Estimates from a network trained on simulations for possibly hypothetical materials.

Task: estimate the ML-DFT-HSE06 result for monoclinic Ca$_{4}$AsNTe (C2/c).
Answer: estimated band gap 1.87 eV

Q: What does ML-DFT-HSE06 give for tetragonal K$_{4}$Zn$_{15}$N$_{11}$ (P$\bar{4}$)?
A: The estimated band gap is 0.00 eV.

Q: What does ML-DFT-HSE06 give for triclinic Cs$_{4}$HgCdSn$_{2}$ (P$\bar{1}$)?
A: The estimated band gap is 0.71 eV.

Task: estimate the ML-HSE06 with spin-orbit coupling result for trigonal AuGeSb (P$\bar{3}$c1).
Answer: estimated band gap 0.00 eV

Q: What does ML-QSGW give for triclinic LiZn$_{11}$Ga$_{4}$Ag$_{3}$Se$_{11}$S$_{8}$ (P$\bar{1}$)?
A: The estimated band gap is 3.10 eV.

Task: estimate the ML-DD-RSH-CAM result for La2MgSiO6 (P21/c).
Answer: estimated band gap 7.29 eV

Q: What does ML-DD-r²SCANH with spin-orbit coupling give for CaAs2O6 (P63/mcm)?
A: The estimated band gap is 7.37 eV.

Task: estimate the ML-HSEsol result for triclinic Mg$_{6}$Cd$_{6}$Se$_{9}$S$_{2}$O (P$\bar{1}$).
Answer: estimated band gap 2.24 eV

Q: What does ML-HSEsol give for Ba2Sr2Mn3Si3O16 (C2/c)?
A: The estimated band gap is 3.11 eV.

Task: estimate the ML-DFT-HSE06 result for Y3Hf3NbN8 (R-3m).
Answer: estimated band gap 0.00 eV

Q: What does ML-DFT-HSE06 give for triclinic Bi$_{8}$In$_{3}$RuTa$_{4}$O$_{27}$S (P1)?
A: The estimated band gap is 2.14 eV.

Task: estimate the ML-DFT-HSE06 result for Ca₂CeF₈ (C2/m, no. 12).
Answer: estimated band gap 4.47 eV

Task: estimate the ML-HSE06+D3 result for BaGa2Te2 (Pnma).
Answer: estimated band gap 0.90 eV

Task: estimate the ML-DFT-HSE06 result for orthorhombic KBa$_{4}$(BO$_{3}$)$_{3}$ (Ama2).
Answer: estimated band gap 5.65 eV

Task: estimate the ML-HSEsol result for monoclinic Mg$_{27}$Mn$_{8}$SnPo$_{36}$ (Pm).
Answer: estimated band gap 1.21 eV

Q: What does ML-DFT-HSE06 give for tetragonal K$_{2}$TlBeBr$_{6}$ (P$\bar{4}$m2)?
A: The estimated band gap is 0.64 eV.

Task: estimate the ML-GW (G0W0@r²SCAN) result for monoclinic Sr$_{2}$SiSe$_{4}$ (P2$_{1}$/m).
Answer: estimated band gap 3.93 eV

Task: estimate the ML-DD-r²SCANH with spin-orbit coupling result for rhombohedral LiCuCrO$_{3}$ (R3c).
Answer: estimated band gap 3.15 eV

Q: What does ML-DFT-HSE06 give for KTlTiO3 (Pbcm)?
A: The estimated band gap is 3.99 eV.

Task: estimate the ML-DFT-HSE06 result for tetragonal Sr$_{4}$Mn$_{2}$ScSbO$_{10}$F (I4$_{1}$md).
Answer: estimated band gap 1.53 eV

Task: estimate the ML-DFT-HSE06 result for tetragonal CaSn$_{4}$Se$_{5}$ (I4/m).
Answer: estimated band gap 0.49 eV

Task: estimate the ML-DFT-HSE06 result for tetragonal thorium ditelluride (P4/nmm).
Answer: estimated band gap 0.00 eV

Task: estimate the ML-DFT-HSE06 result for InAsSe3 (P63mc).
Answer: estimated band gap 0.77 eV

Q: What does ML-DFT-HSE06 give for rhombohedral Mg$_{2}$Ag$_{7}$Ga$_{3}$ (R3m)?
A: The estimated band gap is 0.00 eV.

Q: What does ML-DFT-HSE06 give for trigonal NiGeF$_{6}$ (P$\bar{3}$1c)?
A: The estimated band gap is 6.26 eV.

Q: What does ML-DFT-HSE06 give for La2O3 (C2/m)?
A: The estimated band gap is 5.14 eV.

Task: estimate the ML-DFT-HSE06 result for tetragonal Ba$_{2}$GaSbS$_{6}$ (I4/m).
Answer: estimated band gap 0.67 eV

Task: estimate the ML-DFT-HSE06 result for tetragonal Sn$_{2}$Te$_{3}$ (P4/nmm).
Answer: estimated band gap 0.00 eV

Q: What does ML-DFT-HSE06 give for tetragonal YRuUO (P4/nmm)?
A: The estimated band gap is 0.00 eV.

Q: What does ML-DFT-HSE06 give for monoclinic potassium hexachlorostannate?
A: The estimated band gap is 4.21 eV.

Task: estimate the ML-DFT-HSE06 result for CaGa2Te4 (Cccm).
Answer: estimated band gap 0.95 eV

Q: What does ML-DFT-HSE06 give for orthorhombic YPdP (Pnma)?
A: The estimated band gap is 0.00 eV.